Approximate values from a learned model for possibly hypothetical materials (not simulated directly):

amorphous 49.2SnO$_2$·41.5TiO$_2$·9.3In$_2$O$_3$; ML-DFT (r2SCAN) (remark: a learned potential made the glass); static relative permittivity: 18
amorphous SiO$_2$/HfO$_2$ with a mixed-oxide dipole layer (75% Pa, 25% B); ML-DFT (r2SCAN) (remark: a learned potential made the glass; this method failed a lab check; the HfO2 is largely crystalline); ΔV$_T$: -0.23 V
HfSi$_2$ contact on ZnSe(110); ML-DFT (r2SCAN); interface energy: 0.3 J m⁻²
LiAgNpCl6 in P-31c; ML-r²SCAN+rVV10; hole effective mass m$_p$*: 6 m0